Q: What does ML-r2SCAN give for YTa6C3S6 in C2/m?
A: The phonon contribution to the Helmholtz free energy (T = 600 K) is -90 meV/atom.

Task: estimate the ML-r2SCAN result for La2Os in I4/mcm.
Answer: ε2^inter(0.75 eV) 52

Task: estimate the ML-r2SCAN result for barium calcium oxide (BaCa7O12) in Im-3.
Answer: average sound velocity 4.17 km s⁻¹

Task: estimate the ML-r2SCAN result for La3(BO3)Se3 in P-1 (calculated at 300 K).
Answer: c-axis phonon thermal conductivity kph 1.92 W m-1 K-1

Task: estimate the ML-r2SCAN result for Y3IrPt2In2Sn in Amm2.
Answer: elastic modulus c66 58.9 GPa

Task: estimate the ML-r2SCAN+rVV10 result for PbAs2S4 in Pnma.
Answer: phonon contribution to the Helmholtz free energy (T = 100 K) 25.5 meV/atom

Q: What does ML-r2SCAN give for calcium ruthenium silicide (Ca3Ru4Si4) in Imm2?
A: The speed of sound (transverse waves) is 3.20 km s⁻¹.

Q: What does ML-r2SCAN shifted to the HSE06 gap give for NaGaP2S6 in Fdd2?
A: The ideal solar conversion efficiency of a 0.5 micron thick PV cell without phonon-assisted absorption is 0.7 %.

Task: estimate the ML-r2SCAN+U result for NbV3Mo3OsF16 in C2/c.
Answer: saturation magnetic polarisation Js 0.019 T

Q: What does ML-r2SCAN give for A-site-ordered spinel LiGaCr4S8 (calculated at 300 K)?
A: The median speed of heat-carrying phonons is 3.25 km s⁻¹.

Q: What does ML-r2SCAN give for the point defect V(O)[0] in zinc indium oxide (ZnIn2O4) in P42/mbc (O-rich conditions)?
A: The Δμ_tot is 0.00 Bohr magnetons.

Task: estimate the ML-r2SCAN+rVV10 result for lanthanum mercury selenide (La2HgSe) in P4/mmm.
Answer: Poisson ratio 0.329